compound  functional  rigid work of separation [J/m²]
osmium(0001)/single-layer hafnium disulfide contact  ML-r2SCAN+rVV10  1.40
thallium(0001)/single-layer bismuth oxyiodide contact  ML-r2SCAN+rVV10  0.36
monolayer antimonene on Au(110)  ML-r2SCAN+rVV10  1.13
monolayer SnS2 on Mo(110)  ML-r2SCAN+rVV10  7.72
vanadium disulfide/single-layer zirconium disulfide contact  ML-r2SCAN+rVV10  0.25
monolayer HfSe2 on VTe2  ML-r2SCAN+rVV10  0.27
Ta2Se/single-layer gallium selenide contact  ML-r2SCAN+rVV10  0.28
cobalt(0001)/single-layer palladium diselenide contact  ML-r2SCAN+rVV10  2.96
iridium oxide (110)/single-layer WSSe (S side down) contact  ML-r2SCAN+rVV10  0.54
monolayer ZrNCl on Cu3Au(111)  ML-r2SCAN+rVV10  0.35
tantalum nitride (100)/single-layer lead iodide contact  ML-r2SCAN+rVV10  1.66
ruthenium aluminide (110)/single-layer hafnium disulfide contact  ML-r2SCAN+rVV10  1.61
molybdenum(100)/single-layer germanium monosulfide contact  ML-r2SCAN+rVV10  5.14
platinum(110)/single-layer arsenene contact  ML-r2SCAN+rVV10  2.74
tungsten disilicide (110)/single-layer tin monosulfide contact  ML-r2SCAN+rVV10  1.51
AuIn2(111)/single-layer lead iodide contact  ML-r2SCAN+rVV10  0.25
monolayer MoTe2 on Ag(111)  ML-r2SCAN+rVV10  0.78
nickel ditelluride/single-layer WSSe (Se side down) contact  ML-r2SCAN+rVV10  0.30
ruthenium(10-11)/single-layer WSi2N4 contact  ML-r2SCAN+rVV10  0.61
silver(100)/single-layer antimony telluride contact  ML-r2SCAN+rVV10  0.85
monolayer α-In2Se3 (octahedral In down) on Ag(110)  ML-r2SCAN+rVV10  0.91
magnesium(10-10)/single-layer MoSSe (S side down) contact  ML-r2SCAN+rVV10  0.71
nickel(111)/single-layer α-In2Se3 (octahedral indium down) contact  ML-r2SCAN+rVV10  1.91
monolayer WSi2N4 on PtTe  ML-r2SCAN+rVV10  0.30